| compound | method | remark | n-type barrier height [eV] |
|---|---|---|---|
| CrP2/6H-SiC(0001) contact | ML-r2SCAN with HSE06 band edges | this method failed a lab check | 0.58 |
| PtGe/GaN(0001) contact | ML-r2SCAN with HSE06 band edges | this method failed a lab check | 1.36 |
| ZrIr2/diamond(111) contact | ML-r2SCAN with HSE06 band edges | this method failed a lab check | 4.13 |
| Nb3In/AlN(000-1) contact | ML-r2SCAN with HSE06 band edges | this method failed a lab check | 1.91 |
| La3Se4 on β-Ga2O3(100) | ML-r2SCAN with HSE06 band edges | this method failed a lab check | 0.08 |
| CaGe/AlGaN2(10-10) contact | ML-r2SCAN with HSE06 band edges | this method failed a lab check | 1.61 |
| VSn2/6H-SiC(0001) contact | ML-r2SCAN with HSE06 band edges | this method failed a lab check | 0.79 |
| NiSb2/Si(111) contact, with interfacial S | ML-r2SCAN with HSE06 band edges | this method failed a lab check | 0.51 |